Predictions of a model fitted to DFT for materials that may not exist (not simulated directly).

an ML model of the study of a defect (r²SCAN, against HSE06's band edges) predicts that a H_{i} center in Sr4SnSe2S3 in R-3m (remark: further charges may be stable) has a mid-gap defect formation energy in the most favourable chemical-potential limit of 1.65 eV.
ML-r²SCAN with HSE06 band edges predicts that a Mg_{Al} center in MgAl2S4 in Fddd (optimal growth conditions for forming the defect) (remark: further charges may be stable) has an energy of defect formation with the Fermi level at the gap centre of 0.24 eV.
ML-r²SCAN with HSE06 band edges gives a Ru_{P} center in CdGeAsP in I212121 (optimal growth conditions for forming the defect) (remark: further charges may be stable) an energy of defect formation with the Fermi level at the gap centre of 2.70 eV.
ML-r²SCAN with HSE06 band edges gives Ga on La's site in LaSeF in P63/mmc (in the growth that favours it most) (remark: further charges may be stable) an energy of defect formation with the Fermi level at the gap centre of 2.69 eV.